Neural-network predictions for materials that may not exist:

When P63/mmc Ta2AlC(0001) on F-43m CdTe(110) is calculated with ML-r2SCAN+rVV10, the shortest distance across is 2.75 Å.
When a film of tetragonal CuAl2 (101) on tetragonal TeO2 (101) is calculated with ML-r2SCAN+rVV10, the shortest distance across is 1.72 Å.
When a film of trigonal Rb2PtC2 (10-10) on cubic BaSnO3 (100) is calculated with ML-r2SCAN+rVV10, the shortest distance across is 2.71 Å.
We ran ML-r2SCAN+rVV10 on C2/m HgCdO2(010) on P42/mnm TiS2(110), fit 2 and found that its shortest distance across is 1.90 Å.
When a film of hexagonal TaGe2 (10-10) on cubic BaSnO3 (100) is calculated with ML-r2SCAN+rVV10, the shortest distance across is 1.94 Å.
We ran ML-r2SCAN+rVV10 on I4/mmm Ba2PbO4(110) on Pmn21 AgCu2SbS4(010) and found that its shortest distance across is 1.93 Å.
When a film of trigonal Sb2Te (0001) on cubic Mg3NF3 (100) is calculated with ML-r2SCAN+rVV10, the shortest distance across is 3.03 Å.
We ran ML-r2SCAN+rVV10 on a film of trigonal Sb2Te (0001) on rhombohedral ZnTiO3 (0001) and found that its shortest distance across is 2.82 Å.
When I4/mmm Pt2Si(112) on F-43m BN(110) is calculated with ML-r2SCAN+rVV10, the shortest distance across is 1.95 Å.
When a film of cubic Pt (100) on tetragonal Ba3In2O6 (001) is calculated with ML-r2SCAN+rVV10, the shortest distance across is 2.08 Å.
We ran ML-r2SCAN+rVV10 on a film of rhombohedral Ba3Nb2O8 (01-12) on orthorhombic Ag2O3 (010) and found that its shortest distance across is 2.04 Å.
We ran ML-r2SCAN+rVV10 on F-43m ZnTe(100) on Pnma Pd3B(110) and found that its shortest distance across is 2.30 Å.